formula  symmetry  method  lightness in the CIE L*a*b* color space
Sc3F2Sn3  Cmcm  ML-r²SCAN  75.5